Rough figures, taken from calculations and perturbed at random

## ferroelectric orthorhombic HfO2, V_Hf-H_i pair
approximate HSE06 results
remark: the host may rearrange around v_Hf–H_i(+2); a lower state of v_Hf–H_i(+2) may be missing; v_Hf(0) can rearrange into a lower defect; the host may rearrange around v_Hf(0); v_Hf can rearrange into a lower defect
binding energy (positive if they attract) (Fermi level at the host's own trapped hole's level): 1.51 eV